AuCu4Sr4Zn4 (P-3m1, no. 164) by ML-r²SCAN => transverse sound speed 1.71 km/s